Machine-learning estimates, not calculations

monoclinic HfO2 (P21/c), interstitial Cu next to interstitial Cu; ML-predicted HSE06 (remark: shallow levels aren't counted); E_CBM - E(3+/2+) 3.51 eV
4H-SiC, Mg–K defect pair (Mg_C–K_i); surrogate HSE06 (remark: shallow levels aren't counted); E_CBM - E(2+/+) 2.61 eV
h-BN (P63/mmc), B–Ti defect pair (B_N–Ti_B); ML-estimated HSE06 (remark: shallow levels aren't counted); E_CBM - E(3+/+) 5.3 eV